Surrogate-model predictions

Compound & Symmetry & System & Functional & Remark & Result \\
\hline
tetragonal ZrO2 & - & diffusing Cd interstitials in charge state 0 & ML-estimated r2SCAN & - & energy barrier for diffusion (excluding formation) 1.26 eV \\
hexagonal La2O3 & - & 1NN complex of substitutional Sr on the La site with substitutional Cl on the O site & ML-predicted HSE06 & - & binding energy of the 0 complex 0.41 eV \\
c-BN & - & beryllium in place of one boron atom paired with a potassium atom at an interstitial site & estimated HSE06 & - & E_B (neutral) 6.92 eV \\
crystalline InGaZnO4, with Ga and Zn ordered in rows & - & first-neighbour pair formed by a single Mn atom replacing Zn and Al substituting for Zn & estimated HSE06 & - & binding energy (positive if they attract) (Al_Zn(+1) + Mn_Zn(+2) → Al_Zn–Mn_Zn(+3)) -0.6 eV \\
rutile SnO2 & P42/mnm & complex of Si occupying one Sn site and Ba occupying one Sn site at nearest-neighbour separation & ML-predicted HSE06 & - & binding energy (Fermi level at mid-gap) 1.03 eV \\
β-Ga2O3 & C2/m & Fe_Ga-Na_i complex & estimated HSE06 & - & binding energy of the complex formed via Fe_Ga(-1) + Na_i(+1) → Fe_Ga–Na_i(0) 0.67 eV \\
silicon & - & Co_i-N_i pair & estimated HSE06 & - & reaction energy gain for Co_i(+1) + N_i(-1) → Co_i–N_i(0) 1.56 eV \\
corundum (Al2O3) & - & nearest-neighbor pair of a C interstitial and a missing O atom & surrogate HSE06 & - & binding energy (positive if they attract) (v_O(+1) + C_i(0) → v_O–C_i(+1)) 2.97 eV \\
zinc-blende GaSb & F-43m & single Mo atom replacing Ga in the first coordination shell of an extra H atom between lattice sites & ML-HSE06 & shallow levels aren't counted & ε(+1/0) referenced to the valence band edge 0.22 eV \\
4H-SiC & - & complex of Ti at a Si site and a Na_i interstitial & surrogate HSE06 & - & complex binding energy, Ti_Si(0) + Na_i(+1) → Ti_Si–Na_i(+1) 0.35 eV \\
monoclinic HfO2 & - & 1NN complex of F at an interstitial site with one Be atom in an interstitial position & surrogate HSE06 & - & binding energy (attraction positive) for Be_i(0) + F_i(-1) → Be_i–F_i(-1) 0.34 eV \\
zincite (ZnO) & - & nearest-neighbor pair of a Zn_i interstitial and Te substituting for O & ML-HSE06 & - & equilibrium binding energy at the valence band's top -0.33 eV \\
2H-AlN & - & O on the N site next to Sr replacing an Al atom & surrogate HSE06 & - & binding energy (positive if they attract) (between neutral defects) 5.71 eV \\
bixbyite In2O3 & Ia-3 & Li_In-Nb_In complex & ML-predicted HSE06 & shallow levels aren't counted & depth of the +2/+1 level below the CBM 2.31 eV \\
HfZrO4 & Pc & one C atom in place of a host Hf atom next to W occupying one Hf site, an ordered alloy & ML-estimated HSE06 & shallow levels aren't counted & transition level below conduction band (+1/0) 1.89 eV \\
alpha-quartz SiO2 & P3221 & Na_Si substitution next to interstitial Be & surrogate HSE06 & - & binding energy, neutral complex from neutral partners 9.21 eV \\
anatase TiO2 & I41/amd & Al on the Ti sublattice next to the Mo_Ti substitutional defect & estimated HSE06 & - & association energy for Al_Ti(+1) + Mo_Ti(+2) → Al_Ti–Mo_Ti(+3) 0.02 eV \\
zircon, ZrSiO4 & - & interstitial N beside a Co_i interstitial & estimated HSE06 & shallow levels aren't counted & transition level above valence band (-1/-2) 6.05 eV \\
fluorite CaF2 & - & Nb substituting for Ca next to a K atom at an interstitial site & ML-estimated HSE06 & shallow levels aren't counted & thermodynamic charge transition level (+3/+2) from the valence band 3.88 eV \\
fluorite CeO2 & - & Ni-on-Ce substitution immediately neighbouring Sc substituting for Ce & ML-predicted HSE06 & - & binding energy (positive if they attract) (Ni_Ce(0) + Sc_Ce(-1) → Ni_Ce–Sc_Ce(-1)) 0.42 eV \\
HfSiO4 & I41/amd & nearest-neighbour pair of the Nb_Si substitutional defect and one Hf atom in an interstitial position & ML-predicted HSE06 & shallow levels aren't counted & -2/-3 level, VBM-referenced 6.96 eV \\
MgO & Fm-3m & substitutional fluorine on the oxygen sublattice paired with iron in place of one magnesium atom & ML-HSE06 & shallow levels aren't counted & +1/0 level, VBM-referenced 5.31 eV \\
ZnTe & - & La in interstitial configuration carrying total charge +3, zinc-blende & ML-predicted HSE06 & - & diffusion barrier 1.29 eV \\
β-Si3N4 & - & nearest-neighbor pair of interstitial K and Se in place of one N atom & ML-estimated HSE06 & shallow levels aren't counted & (0/-2) level measured from the valence band maximum 5.46 eV \\
germanium & - & C_i(+2) & ML-estimated r2SCAN & - & hopping barrier for long-range diffusion 0.65 eV \\
C & Fd-3m & Be_int [+2], diamond-cubic & ML-estimated r2SCAN & - & hopping barrier for long-range diffusion 1.59 eV \\
wurtzite BeO & - & single C atom replacing Be and a single N atom replacing O side by side & surrogate HSE06 & shallow levels aren't counted & position of the +1/-1 level above the VBM 6.28 eV \\
ZnS & F-43m & Sb migration by the interstitial mechanism, zinc-blende, charge +1 & ML-HSE06 & - & migration barrier 0.73 eV \\
bixbyite Y2O3 & - & nearest-neighbor pair of a potassium atom at an interstitial site and zinc at an yttrium site & ML-HSE06 & - & binding energy (positive if they attract) (Zn_Y(0) + K_i(+1) → Zn_Y–K_i(+1)) 0.69 eV \\
zinc-blende AlAs & - & Cu occupying one Al site immediately neighbouring one S atom in place of a host As atom & ML-HSE06 & - & charge-neutral pair binding energy 2.51 eV \\
zinc-blende GaAs & F-43m & interstitial C atom and the Mg_Ga substitutional defect side by side & surrogate HSE06 & - & stabilization energy of the pair in Mg_Ga(-1) + C_i(+1) → Mg_Ga–C_i(0) 0.76 eV \\
zinc-blende InP & - & As atom occupying an In site paired with S in place of one P atom & surrogate HSE06 & - & binding energy (positive if they attract) (between neutral defects) 0.71 eV \\